Machine-learning estimates, not calculations

SrSb₂O₆(11-20)/LiRhO₂(0001); ML-estimated r2SCAN+rVV10; work of separation: 1.1 J/m²
film of Ga(010) on scheelite-structured HfGeO₄(001); ML-estimated r2SCAN+rVV10 (remark: this method failed a lab check: a work of adhesion's change between two substrates); work of separation: 0.7 J/m²